Machine-learning estimates, not calculations

formula & system & theory & migration barrier [eV] \\
\hline
3C-carborundum & Co hopping between interstitial positions, charge state +1 & surrogate r2SCAN meta-GGA & 2.53 \\
α-quartz silicon(IV) oxide & Ga hopping between interstitial positions, charge state +3 & ML-r2SCAN meta-GGA & 0.2 \\
zinc monoxide & Ga hopping between interstitial positions, charge state +1 & ML-predicted r2SCAN meta-GGA & 0.82 \\